InxGa1−xN (x = 0.25)/AlxGa1−xN (x = 0.75), (0001) orientation, at the in-plane lattice constant of Al0.375Ga0.625N
functional: ML-HSE06+SOC
remark: this method failed a lab check
conduction band offset (Al0.75Ga0.25N relative to In0.25Ga0.75N): 1.62 eV

In0.3125Al0.6875N/In0.0625Al0.9375N on GaN(0001)
functional: ML-HSE06+SOC
remark: this method failed a lab check
conduction band offset (In0.0625Al0.9375N relative to In0.3125Al0.6875N): 1.24 eV